README: all listed values are machine-learned estimates of what the stated method would give and should not be cited as calculations or measurements. Some random noise has been added.

Estimated association energy (neutral defects, positive = bound) for F on Si's site next to interstitial vanadium in zinc-blende SiGe (F-43m, an ordered alloy) (ML-predicted HSE06): 2.06 eV.
What does ML-predicted HSE06 give for the binding energy (energy cost of separating the pair) for neutral pair from neutral constituents of the Cd_{Ge}-Bi_{Ge} complex in zincblende Si0.5Ge0.5 (F-43m, long-range-ordered alloy)? 1.3 eV.
With the ML-predicted r2SCAN+rVV10 functional, the relaxed separation energy per unit area for an interface holding a sheet density of 4.9e14 carbon atoms per cm² between Sb(0001) and W$_2$B(101) (remark: this method has passed no lab check, and failed one on pairs that react) works out to 1.3 J m-2.
With ML-predicted HSE06, the pairing energy (neutral pair from neutral constituents, positive means attraction) for Sr on Ge's site next to Y on Ge's site in diamond-cubic Ge (Fd-3m) is 2.7 eV.
Next is the Co(0001)-on-Al-terminated V$_2$AlC(0001) interface carrying carbon at 6.0 atoms per nm² (remark: this method has passed no lab check, and failed one on pairs that react), where ML-predicted r2SCAN+rVV10 puts the relaxed adhesion energy (work per area to split the interface, minimized over which surface keeps the impurity) at about 3.5 J m-2.
Based on ML-predicted HSE06, the binding energy (positive if they attract) (between neutral defects) for the V_O–Bi_O complex in tetragonal tin monoxide is estimated at 1.41 eV.
